Rough figures, taken from calculations and perturbed at random

## GaP, Mg–H complex (Mg_Ga–H_i)
approximate HSE results
binding energy E_b for Mg_Ga^{-1} + H_i^{+1} → (Mg_Ga–H_i)^{0} (positive if bound): 0.87 eV

## Si, Te–F complex (Te_Si–F_i)
approximate HSE results
binding energy E_b for Fermi energy at the valence band edge (positive if bound): 0.62 eV

## monoclinic HfO2, Sc–Li complex (Sc_Hf–Li_i)
approximate HSE results
binding energy E_b for neutral pair from neutral constituents (positive if bound): 5.18 eV

## ordered Hf0.5Zr0.5O2 (Pc, No. 7), Al–Sr complex (Al_Zr–Sr_Hf), ordered alloy phase
approximate HSE results
remark: the host may rearrange around Al_Zr–Sr_Hf(0); the host may rearrange around Al_Zr–Sr_Hf(-1)
ε(0/-1) − E_v: 1.5 eV

## AlN, N–N complex (N_i–N_i)
approximate HSE results
ε(+1/0) − E_v: 2.81 eV

## 4H-CSi (P63mc, No. 186), Al–P complex (Al_Si–P_C)
approximate HSE results
binding energy E_b for Al_Si^{-1} + P_C^{+1} → (Al_Si–P_C)^{0} (positive if bound): 0.87 eV

## β-Ga2O3, S–Sn complex (S_O–Sn_Ga)
approximate HSE results
remark: S_O–Sn_Ga(+5) may not be converged; S_O(+4) may not be converged; the host may rearrange around S_O(+4)
binding energy E_b for Fermi level at the host's own trapped hole's level (positive if bound): -1.82 eV

## GaN, Fe–Li complex (Fe_Ga–Li_i)
approximate HSE results
binding energy E_b for Fe_Ga^{-1} + Li_i^{+1} → (Fe_Ga–Li_i)^{0} (positive if bound): 0.79 eV

## sapphire (Al2O3), F–Zn complex (F_O–Zn_Al)
approximate HSE results
binding energy E_b for F_O^{-1} + Zn_Al^{-1} → (F_O–Zn_Al)^{-2} (positive if bound): 0.69 eV

## TeZn, Al–Cl complex (Al_Zn–Cl_Te)
approximate HSE results
remark: the host may rearrange around Al_Zn–Cl_Te(0); Al_Zn–Cl_Te can rearrange into a lower defect
ε(+2/0) − E_v: 1.6 eV

## m-O2Zr, F–H complex (F_i–H_i)
approximate HSE results
remark: F_i–H_i can rearrange into a lower defect
ε(0/-2) − E_v: 4.56 eV